1. MgOsRhGa (space group Cmm2): ML-r2SCAN meta-GGA 650 nm reflectance 53.9 %
2. Mg12Sn6Zn (space group R-3): ML-r2SCAN meta-GGA 650 nm reflectance 62.5 %
3. V2Pd (space group P4/nmm): ML-r2SCAN meta-GGA 650 nm reflectance 61.3 %
4. YNi3Al2 (space group P63/mmc): ML-r2SCAN meta-GGA 650 nm reflectance 55.2 %
5. Na2Zr6Cd11In24Ag3 (space group P4/mmm): ML-r2SCAN meta-GGA 650 nm reflectance 67.1 %
6. Y3Fe7Ge4 (space group C2/m): ML-r2SCAN meta-GGA 650 nm reflectance 52.5 %
7. NbMnGa2 (space group P4/mmm): ML-r2SCAN meta-GGA 650 nm reflectance 53.2 %
8. Sc5ZnP4 (space group Imm2): ML-r2SCAN+rVV10 650 nm reflectance 37.4 %
9. Mg4PdAu3 (space group R-3m): ML-r2SCAN meta-GGA 650 nm reflectance 81.6 %
10. Hf12Sc18Co10Sn5 (space group I-4m2): ML-r2SCAN meta-GGA 650 nm reflectance 51.7 %
11. Cr2Ru3W4N3 (space group Pba2): ML-r2SCAN meta-GGA 650 nm reflectance 58.5 %
12. CaZr2NiH2Cl2 (space group P4/mmm): ML-r2SCAN meta-GGA 650 nm reflectance 36.4 %
13. Mg5Zn3Ga5Cu2 (space group P-43n): ML-r2SCAN meta-GGA 650 nm reflectance 70.8 %
14. Li2Ca (space group P63/mmc): ML-r2SCAN meta-GGA 650 nm reflectance 89.4 %
15. Zr2RuPt5 (space group Pbam): ML-r2SCAN meta-GGA 650 nm reflectance 52.4 %
16. Ba3Ni4Ga7 (space group C2/m): ML-r2SCAN meta-GGA 650 nm reflectance 57.5 %